Note: every value here is a machine-learned estimate of the named method's result; none was calculated or measured. Some random noise has been added.

Modelling Be on the Si sublattice and interstitial Cl on neighbouring sites in hafnon, HfSiO4 with ML-HSE06, one finds that the binding energy (separated minus paired, all defects neutral) is 3.6 eV.
Note on the defect in silicon made by adding a single Fe interstitial to a cluster of two In substituted next to a vacancy: interstitial detachment energy (cost of moving the added interstitial far from the cluster, all species neutral) with ML-HSE06 is 2.3 eV.
The ML-HSE06 data give the neutral-pair binding energy for the first-neighbour pair formed by substitutional Cl on the Se site and a single Zn interstitial in bulk 2H-WSe2 as about 0.67 eV.
Density functional theory with ML-HSE06 puts the neutral-state binding energy for the 1NN complex of the Ru_i defect with Si substituting for Sc in bixbyite Sc2O3 at 1.43 eV.
The ML-HSE06 value of the total binding energy (fully separated minus clustered, neutral charge states throughout) for a complex of one vacancy and three As and one C on adjoining lattice sites in germanium is about 4.9 eV.
In the ML-HSE06 description of the As-on-N substitution immediately neighbouring a single Br atom replacing N in Si3N4, the binding energy (neutral pair relative to its separate neutral parts, positive if bound) is 0.8 eV.
With the ML-HSE06 functional, the pair binding energy (neutral charge states, negative if unbound) for a complex of Co at a site normally held by Ga and interstitial Sc at nearest-neighbour separation in zinc-blende GaAs works out to 1.6 eV.
The pair binding strength (energy by which the neutral pair lies below its separate neutral constituents) obtained with ML-HSE06 for one W atom in an interstitial position and the Au_i defect side by side in SiGe, ordered as zinc blende (the real alloy is random) is 0.64 eV.
For reference, the ML-r2SCAN+rVV10 film-substrate work of separation (including relaxation, with the impurity remaining on the surface where it is more stable) for the Sn(100)/Mo2N(101) (anti-anatase structure) junction incorporating 7.9 atoms/nm² of F (remark: this method has passed no lab check, and failed one on pairs that react) is about 0.5 J/m².
Here the interface segregation energy for the Cr_i defect in the interfacial region of YCu5 (relaxed from COD 2106139)/Si(110) (remark: an idealized interface) is given by ML-r2SCAN as -2.2 eV.
Next is an added O atom on top of the layer directly beside one Ni atom in place of a host Te atom in monolayer MoTe2, where ML-HSE06 puts the pair binding energy (energy of the isolated neutral defects minus that of the neutral pair) at 2.3 eV.
The impurity-modified work of separation obtained with ML-r2SCAN for Pd(111) on TiO2(101) (rutile structure) with an amount of Mg equivalent to 0.40 ML trapped beneath the film (remark: not checked against measurements) is 1.72 J/m².
